## InGaP (In fraction 0.5625)/ZnSeTe (Te fraction 0.125) heterojunction on GaAs(001)
ML-HSE06+SOC results
remark: this method failed a lab check
conduction band offset ΔEc (positive if lower in In0.5625Ga0.4375P): 0.06 eV

## MgSnNb2O8 (No. 3), Nb monovacancy
ML-HSE06 hybrid DFT results
remark: further charges may be stable
E(0/-1) - E_VBM: 2.15 eV

## Cu54Nb31Co9Si6 metallic glass (at.%)
ML-r2SCAN meta-GGA results
remark: a learned potential made the glass
formation energy relative to the pure elements: 0.05 eV per atom

## LuBi3Sc4O12 (No. 6)
ML-HSE06 hybrid DFT results
remark: without LO-TO splitting
highest optical phonon frequency at Γ: 678 cm^-1

## Be5Al4Ge (No. 123)
ML-r²SCAN, quasi-harmonic to first order results
average linear CTE at 300 K (r2SCAN): 18.7 10⁻⁶/K

## Cr2AlC(0001) contact on Sr2B2O5(001)
ML-r²SCAN+rVV10 with HSE06 band edges results
remark: this method failed a lab check
Schottky barrier Φn: 1.58 eV

## Li2MgAl5 (No. 139), (101) facet
ML-r2SCAN meta-GGA results
work function: 3.77 eV

## Ba7Mn4O13 (No. 14)
ML-r²SCAN+U results
remark: without LO-TO splitting
highest optical phonon frequency at Γ: 649 cm^-1